ML-r²SCAN predicts that SrCe₄S₈ in R-3m has a solar absorptance of an opaque sample of 81.6 %.

ML-r²SCAN predicts that Y₄Mg₉VFe₂Ag₁₂ in R3m has a solar absorptance of an opaque sample of 30.9 %.

ML-r²SCAN gives Mn in Pm-3n a solar absorptance of an opaque sample of 41.4 %.

ML-r²SCAN gives DyRu2Ge2 in I4/mmm a solar absorptance of an opaque sample of 49.1 %.

ML-r²SCAN gives La₃Y₂Cu₉Rh₁₀N in Pbam a solar absorptance of an opaque sample of 38.7 %.

ML-r²SCAN gives Ba₂Au₃GaGe₄ in P-4m2 a solar absorptance of an opaque sample of 41.1 %.

ML-r²SCAN predicts that Ti2CAs in R-3m has a solar absorptance of an opaque sample of 47.9 %.

ML-r²SCAN gives PdCuAs in I4mm a solar absorptance of an opaque sample of 37.1 %.

ML-r²SCAN gives BaCuMgP₂ in C2/m a solar absorptance of an opaque sample of 69.1 %.

ML-r²SCAN gives Nb₂GaSn in P2₁/m a solar absorptance of an opaque sample of 45.8 %.

ML-r²SCAN predicts that Sc₃B in P6₃22 has a solar absorptance of an opaque sample of 50.1 %.

ML-r²SCAN predicts that SrAg8Al4 in P4/mmm has a solar absorptance of an opaque sample of 27.5 %.